Rough figures, taken from calculations and perturbed at random

With approximate HSE, we obtain for oxygen-site carbon in HfO$_{2}$ (Pca2$_{1}$) a (3+/2+) triple donor level above the valence band of 3.72 eV.